| compound | symmetry | method | remark | highest-frequency Γ mode without LO–TO splitting [cm⁻¹] |
|---|---|---|---|---|
| Ca2ZnAsN | P2_1/m | ML-r²SCAN | without LO-TO splitting | 625 |
| SrMg4O5 | Cmcm | ML-r²SCAN | without LO-TO splitting | 669 |
| LaSbO2Se | Cmcm | ML-r²SCAN | without LO-TO splitting | 541 |
| CaSnSeS | R3 | ML-r²SCAN | without LO-TO splitting | 247 |
| Gd2NiMnO6 | P21/c | ML-r²SCAN+U | without LO-TO splitting | 644 |
| Na2YCoSb2W2O12 | I-4 | ML-r²SCAN | without LO-TO splitting | 846 |
| K10Na3Li2Pd5F30 | Pc | ML-r²SCAN | without LO-TO splitting | 589 |
| CdC4N3H5Cl2 | P2_1/m | ML-r²SCAN+rVV10 | without LO-TO splitting | 3456 |